Estimated by a model fitted to DFT

| Crystal | Symmetry | System | Theory | Result |
|---|---|---|---|---|
| wurtzite BeO | - | substitutional I on the O sublattice diffusing with a O vacancy, q = +1 | estimated r2SCAN | migration barrier 5.07 eV |
| bixbyite Y2O3 | - | 0 state of interstitial Cu | surrogate r2SCAN | migration energy 0.6 eV |
| SiC | - | Mn_Si with a neighbouring V_Si in charge state -1, 4H | ML-estimated r2SCAN | activation energy for migration 3.93 eV |
| ZrO2 | P21/c | Sb migration by the interstitial mechanism, monoclinic, charge +3 | ML-predicted HSE06 | kinetic barrier to long-range diffusion 2.34 eV |